Estimates for ideal, clean interfaces

Formula, Functional, Remark, Interfacial work of separation [J m⁻²]
hexagonal VB2(10-12) covered by tetragonal WB(001), surrogate r²SCAN+rVV10, -, 5.08
P42/mnm TaO2(100) on Pnma LaAsTe(001), surrogate r²SCAN+rVV10, this method failed a lab check: work of separation, 1.05
cubic BaSnO3(100) covered by matlockite-type PbBrF(001), surrogate r²SCAN+rVV10, -, 0.47
cubic RuAl(110) covered by rhombohedral HgIn(11-20), surrogate r²SCAN+rVV10, -, 2.44
half-Heusler ZrCoBi(100) covered by tetragonal Ca4As2O(001), surrogate r²SCAN+rVV10, -, 1.67
Cmcm HfSi2(021) on P63/mmc Lu(10-10), surrogate r²SCAN+rVV10, -, 3.57
P63/mmc LiO(10-10) on P63mc GaN(10-10), surrogate r²SCAN+rVV10, -, 0.9
R32 Ni3S2(10-11) on R-3m LaCuO2(01-12), surrogate r²SCAN+rVV10, this method failed a lab check: work of separation, 0.89
cubic CaS(100) covered by antifluorite Ir2P(110), surrogate r²SCAN+rVV10, this method failed a lab check: work of separation, 1.05
tetragonal Sr4As2O(101) covered by rhombohedral AlF3(10-11), surrogate r²SCAN+rVV10, -, 1.38
P63/mmc Be(0001) on P63/mmc K3As(10-10), surrogate r²SCAN+rVV10, this method failed a lab check: work of separation, 0.71
hexagonal HfB2(0001) covered by tetragonal Sn(100), surrogate r²SCAN+rVV10, -, 3.21